Approximate values from a learned model.

ML-DFT-r2SCAN predicts that the Li impurity in Ti at T = 450 K has a free energy change per solute atom on segregation from the bulk to grain boundaries of -0.16 eV.
ML-DFT-r2SCAN gives the V impurity in Ru at T = 650 K a free energy change per solute atom on segregation from the bulk to grain boundaries of -0.18 eV.
ML-DFT-r2SCAN gives the Sb impurity in Ru at T = 800 K a free energy change per solute atom on segregation from the bulk to grain boundaries of -0.76 eV.
ML-DFT-r2SCAN predicts that the Bi impurity in Ni at T = 450 K has a free energy change per solute atom on segregation from the bulk to grain boundaries of -1.16 eV.